Machine-learning estimates, not calculations

Q: What does estimated DFT-r2SCAN give for Sb migration by the interstitial mechanism in LaAlO3 (space group R-3c) (rhombohedral, charge -1)?
A: The migration barrier is 0.88 eV.

Q: What does estimated DFT-HSE06 give for the P–vacancy pair moving on the O sublattice in wurtzite BeO (charge state +1)?
A: The migration barrier is 3.01 eV.

Q: What does ML-estimated DFT-r2SCAN give for Ag_i diffusion in AlN (charge state +2)?
A: The migration barrier is 1 eV.

Q: What does ML-estimated DFT-r2SCAN give for Cu migration by the interstitial mechanism in Sc2O3 (space group Ia-3) (bixbyite, charge +2)?
A: The migration barrier is 1.33 eV.

Q: What does estimated DFT-r2SCAN give for C_i diffusion in rutile GeO2 (charge state +4)?
A: The migration barrier is 1.32 eV.

Q: What does ML-estimated DFT-r2SCAN give for Co_i diffusion in zinc-blende ZnS (charge state 0)?
A: The migration barrier is 0.41 eV.

Task: estimate the ML-estimated DFT-r2SCAN result for Ta_i diffusion in 3C-SiC (charge state +2).
Answer: migration barrier 1.83 eV

Q: What does ML-estimated DFT-HSE06 give for Mn_i diffusion in ordered crystalline InGaZnO4 (charge state 0)?
A: The migration barrier is 0.38 eV.

Q: What does estimated DFT-r2SCAN give for the N–vacancy pair moving on the Te sublattice in CdTe (charge state +1)?
A: The migration barrier is 1.5 eV.

Q: What does ML-DFT-r2SCAN give for C_i diffusion in MgO (charge state +2)?
A: The migration barrier is 2.3 eV.

Task: estimate the ML-DFT-r2SCAN result for Cl migration by the vacancy mechanism in Ru (space group P63/mmc) (hcp, on Ru's site, paired with a vacancy of Ru).
Answer: migration barrier 1.76 eV

Task: estimate the estimated DFT-r2SCAN result for the Nb–vacancy pair moving on the B sublattice in zinc-blende BN (charge state -1).
Answer: migration barrier 4.01 eV

Q: What does ML-DFT-HSE06 give for Lu_i diffusion in bixbyite Y2O3 (charge state +1)?
A: The migration barrier is 1.76 eV.

Q: What does surrogate DFT-r2SCAN give for W migration by the interstitial mechanism in GaP (space group F-43m) (zinc-blende, charge 0)?
A: The migration barrier is 1.17 eV.

Task: estimate the surrogate DFT-r2SCAN result for the Mo–vacancy pair moving on the Au sublattice in Au.
Answer: migration barrier 1.09 eV

Task: estimate the estimated DFT-r2SCAN result for Ge_i diffusion in ZnSe (charge state 0).
Answer: migration barrier 0.66 eV

Task: estimate the ML-DFT-HSE06 result for the F–vacancy pair moving on the O sublattice in α-quartz SiO2 (charge state +3).
Answer: migration barrier 3.38 eV

Task: estimate the ML-predicted DFT-r2SCAN result for the Cr–vacancy pair moving on the Si sublattice in Si (charge state 0).
Answer: migration barrier 1.53 eV

Q: What does ML-estimated DFT-r2SCAN give for In_i diffusion in garnet Y3Al5O12 (charge state +3)?
A: The migration barrier is 1.12 eV.

Task: estimate the ML-predicted DFT-r2SCAN result for Ru migration by the interstitial mechanism in Al2O3 (space group R-3c) (corundum, charge 0).
Answer: migration barrier 2.46 eV

Task: estimate the ML-estimated DFT-r2SCAN result for the Ti–vacancy pair moving on the Ge sublattice in Ge (charge state -1).
Answer: migration barrier 1.26 eV

Q: What does estimated DFT-HSE06 give for Ag_i diffusion in hexagonal La2O3 (charge state +2)?
A: The migration barrier is 1.01 eV.

Q: What does surrogate DFT-HSE06 give for Ta migration by the interstitial mechanism in GaAs (space group F-43m) (zinc-blende, charge +2)?
A: The migration barrier is 1.88 eV.

Task: estimate the ML-estimated DFT-r2SCAN result for S_i diffusion in ZnTe (charge state +2).
Answer: migration barrier 0.93 eV

Task: estimate the ML-estimated DFT-HSE06 result for Sb migration by the interstitial mechanism in ZrO2 (space group P21/c) (monoclinic, charge +1).
Answer: migration barrier 2.14 eV

Task: estimate the estimated DFT-r2SCAN result for As_i diffusion in zircon-type HfSiO4 (charge state +5).
Answer: migration barrier 1.47 eV

Task: estimate the ML-estimated DFT-r2SCAN result for P migration by the interstitial mechanism in ZnO (space group P63mc) (wurtzite, charge -1).
Answer: migration barrier 1.14 eV

Q: What does ML-predicted DFT-HSE06 give for Co migration by the interstitial mechanism in SiGe (space group F-43m) (ordered zinc-blende, charge 0)?
A: The migration barrier is 0.42 eV.

Task: estimate the estimated DFT-r2SCAN result for He_i diffusion in TiN.
Answer: migration barrier 0.82 eV

Q: What does ML-predicted DFT-r2SCAN give for Ga_i diffusion in diamond-cubic C (charge state -1)?
A: The migration barrier is 4.13 eV.

Task: estimate the ML-DFT-r2SCAN result for the Sb–vacancy pair moving on the In sublattice in bixbyite In2O3 (charge state -1).
Answer: migration barrier 2.49 eV

Task: estimate the ML-predicted DFT-r2SCAN result for Ru migration by the vacancy mechanism in Nb (space group Im-3m) (bcc, on Nb's site, paired with a vacancy of Nb).
Answer: migration barrier 1.66 eV